- Ni3Zn2P in Cmmm, #65: ML-DFT (r2SCAN) elastic constant C44 76.9 GPa
- Co2Fe5S8 in P-42m, #111: ML-DFT (r2SCAN) elastic constant C44 16.7 GPa
- Al2MnCl8 in C2/m, #12: ML-r2SCAN+U elastic constant C44 6.8 GPa
- La12GaSi2Te9 in I4/mmm: ML-DFT (r2SCAN) elastic constant C44 16.1 GPa
- Y21Zr3Ga8Ag28Sn4 in Pmmm, #47: ML-DFT (r2SCAN) elastic constant C44 38.7 GPa
- YHf3ScSi2Au2 in Cmmm, #65: ML-DFT (r2SCAN) elastic constant C44 61.2 GPa
- ordered Ba0.4Sr0.6ZnC2S6 in R-3, #148: ML-DFT (r2SCAN) elastic constant C44 15.0 GPa
- Zn2PtSe4 in Imma, #74: ML-DFT (r2SCAN) elastic constant C44 38.0 GPa
- MnNi7 in Fm-3m: ML-DFT (r2SCAN) elastic constant C44 141.2 GPa
- Ni4AgMg5 in P4/mmm, #123: ML-DFT (r2SCAN) elastic constant C44 78.8 GPa
- Cs4OsH6 in Im-3m, #229: ML-DFT (r2SCAN) elastic constant C44 7.8 GPa
- Mo8Cd3C7 in P-6m2, #187: ML-DFT (r2SCAN) elastic constant C44 88.5 GPa